Estimated by a model fitted to DFT

Formula	Method	Remark	Work of separation [J/m²]
ErMg (100)/tungsten disilicide (110) junction	ML-predicted r2SCAN+rVV10	-	3.3
hafnium diboride (101̄1)/dititanium oxide (0001) junction	ML-predicted r2SCAN+rVV10	-	4.6
Na₂PtO₂ (011)/indium nitride (0001)A junction	ML-predicted r2SCAN+rVV10	-	1.3
P6422 TaSi2(0001) on I4/mmm NbPd3(112)	ML-predicted r2SCAN+rVV10	-	4.4
ditantalum boride (211)/YMg (100) junction	ML-predicted r2SCAN+rVV10	-	3.1
Ti₅Al₂C₃ (0001)/Ti₂AlN (0001) junction	ML-predicted r2SCAN+rVV10	-	4.9
manganese aluminum (201)/tin dioxide (110) junction	ML-predicted r2SCAN+rVV10	this method failed a lab check: work of separation	2.2
Ge₂ON₂ (100)/titanium dioxide (101) [I4₁/amd] junction	ML-predicted r2SCAN+rVV10	-	2
P21/m Ta2Se3(10-1) on Fm-3m Rb2SnCl6(100)	ML-predicted r2SCAN+rVV10	this method failed a lab check: work of separation	0.2
chromium sulfide bromide (001)/Na₂HgO₂ (001) junction	ML-predicted r2SCAN+rVV10	-	0.2
TiIr₃ (111)/ScRh₃ (111) junction	ML-predicted r2SCAN+rVV10	-	5.4
Ba₂Nb₅O₉ (001)/thulium oxyiodide (001) junction	ML-predicted r2SCAN+rVV10	this method failed a lab check: work of separation	0.8
niobium triselenide (001)/zirconium nitride (100) junction	ML-predicted r2SCAN+rVV10	-	1.6
Pd₁₆S₇ (110)/HgCdTe₂ (100) [zincblende (110)] junction	ML-predicted r2SCAN+rVV10	this method failed a lab check: work of separation	1.6
TmMg (100)/disilicon dinitride oxide (110) junction	ML-predicted r2SCAN+rVV10	this method failed a lab check: work of separation	2.9
copper (110)/yttrium monoselenide (100) junction	ML-predicted r2SCAN+rVV10	-	1.6